{"formula": "amorphous SiO2/HfO2 gate stack with 50% Y–50% Cs oxide dipole layer", "xc": "ML-DFT (r2SCAN)", "remark": "a learned potential made the glass; this method failed a lab check; the HfO2 is largely crystalline", "threshold shift [V]": -1.206}
{"formula": "amorphous SiO2/HfO2 gate stack with 75% Nb–25% Sc oxide dipole layer", "xc": "ML-DFT (r2SCAN)", "remark": "a learned potential made the glass; this method failed a lab check; the HfO2 is largely crystalline", "threshold shift [V]": -0.144}
{"formula": "amorphous SiO2/HfO2 gate stack with 50% Mg–50% Sc oxide dipole layer", "xc": "ML-DFT (r2SCAN)", "remark": "a learned potential made the glass; this method failed a lab check; the HfO2 is largely crystalline", "threshold shift [V]": -0.256}
{"formula": "amorphous SiO2/HfO2 gate stack with 75% Cs–25% Lu oxide dipole layer", "xc": "ML-DFT (r2SCAN)", "remark": "a learned potential made the glass; this method failed a lab check; the HfO2 is largely crystalline", "threshold shift [V]": -1.739}
{"formula": "amorphous SiO2/HfO2 gate stack with 50% Ac–50% Tl oxide dipole layer", "xc": "ML-DFT (r2SCAN)", "remark": "a learned potential made the glass; this method failed a lab check; the HfO2 is largely crystalline", "threshold shift [V]": -0.909}
{"formula": "amorphous SiO2/HfO2 gate stack with 50% Ac–50% Zr oxide dipole layer", "xc": "ML-DFT (r2SCAN)", "remark": "a learned potential made the glass; this method failed a lab check; the HfO2 is largely crystalline", "threshold shift [V]": -0.408}
{"formula": "amorphous SiO2/HfO2 gate stack with 75% Zn–25% Ba oxide dipole layer", "xc": "ML-DFT (r2SCAN)", "remark": "a learned potential made the glass; this method failed a lab check; the HfO2 is largely crystalline", "threshold shift [V]": -0.721}
{"formula": "amorphous SiO2/HfO2 gate stack with 50% Ac–50% Sm oxide dipole layer", "xc": "ML-DFT (r2SCAN)", "remark": "a learned potential made the glass; this method failed a lab check; the HfO2 is largely crystalline", "threshold shift [V]": -0.558}